Compound & Method & Remark & Density (d) [g/cm3] \\
\hline
Ge$_{32}$P$_{15}$Te$_{17}$Se$_{36}$ glass (at.%) & ML-r²SCAN+rVV10 & a learned potential made the glass & 4.50 \\
amorphous Hf40La32Si28 oxynitride with 45% N & ML-r²SCAN+rVV10 & a learned potential made the glass & 6.91 \\
TiO$_{2}$–HfO$_{2}$–Ta$_{2}$O$_{5}$ glass (85.1 mol% TiO$_{2}$, 12.3 mol% HfO$_{2}$, 2.6 mol% Ta$_{2}$O$_{5}$) & ML-r²SCAN+rVV10 & a learned potential made the glass & 4.93 \\
amorphous Si53Y19Co17Zr11 oxide & ML-r²SCAN+rVV10 & a learned potential made the glass & 3.64 \\
Se$_{22}$S$_{78}$ glass (at.%) & ML-r²SCAN+rVV10 & a learned potential made the glass & 2.51 \\
(Y$_{2}$O$_{3}$)$_{0.55}$(Al$_{2}$O$_{3}$)$_{0.31}$(Nb$_{2}$O$_{5}$)$_{0.14}$ glass & ML-r²SCAN+rVV10 & a learned potential made the glass & 4.69 \\
Al$_{0.73}$Si$_{0.27}$O$_{1.11}$N$_{0.35}$ glass & ML-r²SCAN+rVV10 & a learned potential made the glass & 3.01 \\
Y$_{33}$Ge$_{67}$ glass (at.%) & ML-DFT (r2SCAN) & a learned potential made the glass & 5.59 \\
Zr$_{18}$As$_{19}$Te$_{48}$Se$_{15}$ glass (at.%) & ML-r²SCAN+rVV10 & a learned potential made the glass & 5.29 \\
glassy Mo$_{59}$Zr$_{34}$La$_{7}$ (at.%) & ML-DFT (r2SCAN) & a learned potential made the glass & 8.22 \\
Si$_{0.6}$Ta$_{0.22}$Ba$_{0.18}$O$_{1.13}$N$_{0.53}$ glass & ML-r²SCAN+rVV10 & a learned potential made the glass & 4.69 \\
Ba$_{29}$As$_{52}$Te$_{19}$ glass (at.%) & ML-r²SCAN+rVV10 & a learned potential made the glass & 5.15 \\